Nb11ReB12(012) (Pm) by ML-r2SCAN -> work function φ 4.28 eV
MgZn2 (Cmmm), (010) surface by ML-r2SCAN -> work function φ 4.08 eV
Ca2Y4Ga3C6(114) (I4/mmm) by ML-PBEsol -> work function φ 3.17 eV
V (vanadium) (Fddd), (101)-oriented surface by ML-r2SCAN -> work function φ 3.92 eV